Calculated results with some random noise added

approximate DFT-HSE06 predicts that the Li-H pair (Li_Ga–H_i) in beta-gallium oxide has a complex binding energy (energy released on pairing) for neutral defects of 4.01 eV.